Machine-learning estimates for possibly hypothetical materials (not calculations)

| formula | symmetry | case | functional | result |
|---|---|---|---|---|
| CaGa₂SiO₆ | No. 15 | - | ML-r²SCAN | mean electron effective mass 0.43 m_e |
| Sr2CdIrO6 | I-4 | - | ML-r²SCAN | mean electron effective mass 3.1 m_e |
| Ni₄Sn₂Pd₂S | No. 189 | - | ML-r²SCAN | plasma frequency 3.35 eV |
| CoGaAl | No. 139 | (001) facet | ML-r²SCAN | work function 3.99 eV |